Rough figures, taken from calculations and perturbed at random.

This section concerns the fluorine interstitial at the interface between In0.25Ga0.75As and the GaAs(001) substrate (1.56×10¹⁴ per cm²), whose bulk-to-interface segregation energy ΔE_seg (GaAs bulk reference) in approximate r2SCAN meta-GGA is about -0.3 eV.
Here the dopant segregation energy (interface minus Si bulk) for Mg in place of Ge or Si at the interface of Ge on Si(110) (1.59×10¹⁴ per cm²) is given by approximate HSE06 hybrid DFT as -1.0 eV.
In the case of Zn substituting for Al or Ga at the Al0.5Ga0.5As/GaAs(001) interface (1.56×10¹⁴ per cm²), the bulk-to-interface segregation energy ΔE_seg (Al0.5Ga0.5As bulk reference) from approximate HSE06 hybrid DFT is about -0.1 eV.
Note that the approximate r2SCAN meta-GGA bulk-to-interface segregation energy ΔE_seg (Si0.25Ge0.75 bulk reference) for Pb in place of Ge or Si at the interface of Ge on Si0.25Ge0.75(001) (0.79×10¹⁴ per cm²) (remark: the alloy is an ordered stand-in) is about 0.02 eV.
Property: bulk-to-interface segregation energy ΔE_seg (GaN bulk reference); system: Mg in place of Al or Ga at the interface of AlN on GaN(0001) (2.85×10¹⁴ per cm²); approximate HSE06 hybrid DFT value: -0.02 eV.
